Machine-learning estimates, not calculations

{"compound": "Im-3m W(110)/P6322 Ni3N(0001) stack", "method": "ML-predicted r2SCAN+rVV10", "separation work [J/m^2]": 5.6}
{"compound": "P6/mmm LaZn5(10-10)/Pnnm Zr2Se(010) stack", "method": "ML-predicted r2SCAN+rVV10", "separation work [J/m^2]": 2.4}
{"compound": "Cmcm Zr3AlN(021) on P63mc CdS(10-10)", "method": "ML-predicted r2SCAN+rVV10", "remark": "this method failed a lab check: work of separation", "separation work [J/m^2]": 2}
{"compound": "Fm-3m Fe3Al(100) on I4/mmm Sr2ZnN2(001)", "method": "ML-predicted r2SCAN+rVV10", "remark": "this method failed a lab check: work of separation", "separation work [J/m^2]": 2.3}
{"compound": "R-3m CsICl2(01-12)/R-3m B6P(01-12) stack", "method": "ML-predicted r2SCAN+rVV10", "separation work [J/m^2]": 1.8}
{"compound": "R-3m MgAl2Se4(0001) on R-3m YOF(01-12)", "method": "ML-predicted r2SCAN+rVV10", "separation work [J/m^2]": 0.4}
{"compound": "Cd(0001) on W2C(111) (ζ-Fe2N structure)", "method": "ML-predicted r2SCAN+rVV10", "remark": "this method has passed no lab check, and failed one on pairs that react", "ideal work of separation (W_sep) [J/m^2]": 2.2}
{"compound": "I4/mmm Pt2Si(112)/Pmmn RuB2(110) stack", "method": "ML-predicted r2SCAN+rVV10", "separation work [J/m^2]": 3.4}
{"compound": "Pnma TiB(101)/Pm-3m AuZn(111) stack", "method": "ML-predicted r2SCAN+rVV10", "separation work [J/m^2]": 3.5}
{"compound": "Sn(100)/baddeleyite-type ZrO2(−111)", "method": "ML-predicted r2SCAN+rVV10", "remark": "this method failed a lab check: a work of adhesion's change between two substrates", "ideal work of separation (W_sep) [J/m^2]": 0.6}
{"compound": "Ce(001) on HfO2(−111) (baddeleyite structure)", "method": "ML-predicted r2SCAN+rVV10", "remark": "this method failed a lab check: a work of adhesion's change between two substrates", "ideal work of separation (W_sep) [J/m^2]": 1.8}
{"compound": "Sn(100) on YPO4(100) (zircon structure)", "method": "ML-predicted r2SCAN+rVV10", "remark": "this method failed a lab check: a work of adhesion's change between two substrates", "ideal work of separation (W_sep) [J/m^2]": 0.5}
{"compound": "Fm-3m Co2MnGa(100) on P42/nmc HgI2(001)", "method": "ML-predicted r2SCAN+rVV10", "remark": "this method failed a lab check: work of separation", "separation work [J/m^2]": 1.3}
{"compound": "P63/mmc Cd(10-11)/P63/mmc Mg(10-10) stack", "method": "ML-predicted r2SCAN+rVV10", "separation work [J/m^2]": 1.4}
{"compound": "Pm-3m NdCd(100) on Cmcm VB(001)", "method": "ML-predicted r2SCAN+rVV10", "separation work [J/m^2]": 3.4}
{"compound": "C2/c NdB3O6(10-1)/Fd-3m MgAl2O4(100) stack", "method": "ML-predicted r2SCAN+rVV10", "separation work [J/m^2]": 1.6}